Estimates, from a fitted model

Columns: ML-estimated bulk modulus [gigapascals]; ML-estimated formation enthalpy [eV/atom]; ML-estimated thermal conductivity [W/(m K)]; ML-estimated Debye temperature [kelvins]
RbInTe4 (rubidium indium telluride): 19.1 -0.54 0.58 150
PrNiSb12Pd3Ru4: 111 -0.40 2.7 250
AlNiMo intermetallic: 190 -0.33 12 430
NaCa2ClO6: 63 -1.8 1.8 440
KEu(ZnP)4: 52 -0.71 2.4 290
orthorhombic TaCr2O6 (tantalum chromium oxide) (space group Amm2): 200 -2.6 6.7 570
orthorhombic CeFeO3 (cerium iron oxide) (space group Pnma): 166 -2.9 5.4 450
Ga7Se3 (gallium selenide): 47.1 -0.37 13 250
Ta4Cr2Co4O17: 176 -2.4 2.4 460
SbS2: 29.3 -0.25 2.0 220
IrCl2S: 35.1 -0.57 6.3 190
ZrCo2O4 (zirconium cobalt oxide): 166 -2.3 3.5 480
K3RhC6O6: 24.2 -1.1 2.2 270
BaRuClO2: 64 -2.0 1.6 250
InP0.6Sb0.4: 60 -0.25 6.9 250
YTaMn2O6 (yttrium tantalum manganese oxide): 153 -2.9 2.3 450
H4Na2O16Se3Zn3: 53 -1.3 1.7 370
BiH2 (bismuth hydride): 17.5 0.20 8 150
Gd1.7La0.3O3 (gadolinium lanthanum oxide): 137 -3.8 2.7 380
Na0.98Mn0.02NiO2 (sodium manganese nickel oxide): 118 -1.5 6.8 510
CaAl2Ge2S8: 37.4 -1.1 1.2 300
Gd1.5Yb0.5Sn2O7 (gadolinium ytterbium tin oxide): 191 -2.9 2.6 490
Tl2FeH2Cl5Se: 18.8 -0.9 0.57 150
Al2Te4S11: 18.4 -0.36 1.5 200
hexagonal InCu2C (indium copper carbide) (space group P6_3/mmc): 116 0.33 29 290
Ta9Nb1.4Ga0.6 intermetallic: 199 -0.06 19 260
TaSnO (tantalum tin oxide): 131 -1.3 17 280
CdO2 (cadmium peroxide): 131 -0.8 5.7 370
rhombohedral NiPdO2 (nickel palladium oxide) (space group R-3m): 180 -1.0 60 400
Fe(IO3)2: 41.5 -0.69 2.3 260
Co2W3N (cobalt tungsten nitride): 350 -0.12 7.2 380
Nb6.3Co6.7 intermetallic: 224 -0.18 14 390